Formula & Space group & Theory & Remark & Predicted band-gap energy [eV] \\
\hline
Ce1 In3 Mg9 S1 Te13 & No. 164 & ML-HSE06 & - & 0.75 \\
Ba7Mg8FeC16O48 & R-3 & ML-HSE06 & - & 4.17 \\
Na4 Sb2 Sr1 & No. 166 & ML-HSE06+D3 & - & 1.32 \\
AgInW2O8 & P2/c & ML-GW (G₀W₀@r2SCAN) & - & 3.61 \\
Nb1 Rh4 Se11 Sr2 & No. 12 & ML-HSE06 & - & 0.05 \\
Co1 Ni3 Te8 & No. 12 & ML-HSE06 & - & 0.00 \\
O24 Rb1 Sm4 Ta2 Tl1 W4 & No. 4 & ML-PBE0 & 4f levels left out & 5.14 \\
Ba7CaZrPd3O24 & P-1 & ML-HSE06 & - & 1.73 \\
Al1 O8 Se2 V1 & No. 14 & ML-HSE06 & - & 4.28 \\
Ba1 F2 O7 Sc2 Sn2 & No. 2 & ML-HSE06 & - & 4.87 \\
Ac1 La1 O3 Se3 Tb1 Ti1 & No. 15 & ML-HSE06 & 4f levels left out & 2.01 \\
Fr3RbK4Br8 & I4/m & ML-HSE06 & - & 5.30 \\
B2 Ba1 O7 Ti2 & No. 139 & ML-HSE06 & - & 1.91 \\
Rb2PtTeSe & Imm2 & ML-HSE06 & - & 1.83 \\
Au3 Ba2 Cu1 Ge4 & No. 115 & ML-HSE06 & - & 0.00 \\
CsAlTe2 & P23 & ML-HSE06 & - & 3.14 \\
Cu2 I7 Rb3 & No. 123 & ML-HSE06 & - & 0.00 \\
Na2 O3 Pb2 & No. 166 & ML-HSE06 & - & 2.16 \\
ZrTeS & C2/m & ML-HSE06 & - & 0.13 \\
Be7 N6 Si1 & No. 166 & ML-HSEsol & - & 4.61 \\
Li10ZnSn4S5Se9 & R3 & ML-HSEsol & - & 2.94 \\
Li2 Nb1 S4 V1 & No. 187 & ML-HSE06 & - & 0.98 \\
Ge4 In1 Nb3 O18 Sb3 & No. 4 & ML-HSE06 & - & 0.85 \\
Ni3Zn2Ge2 & R-3m & ML-HSE06 & - & 0.00 \\
In1 La3 Mg2 & No. 123 & ML-HSE06 & - & 0.00 \\
Ir1 Mn1 S8 Tl6 & No. 215 & ML-HSE06 & - & 0.00 \\
Ba1 Ge1 Li2 Te4 & No. 121 & ML-GW (G₀W₀@r2SCAN) & - & 1.39 \\
Ba3SnTa4O15 & P4/mbm & ML-HSE06 & - & 3.97 \\
Ir3 La2 Ni1 Sb4 & No. 115 & ML-HSE06 & - & 0.00 \\
langasite-type Sr$_3$Ga$_3$Si$_2$TaO$_{14}$ & - & ML-HSE06 & - & 5.86 \\
Ga1 O7 Sc3 & No. 63 & ML-HSE06 & - & 2.78 \\
C$_{12}$H$_{15}$ClAs$_2$OS & No. 2 & ML-HSE06 & - & 3.78 \\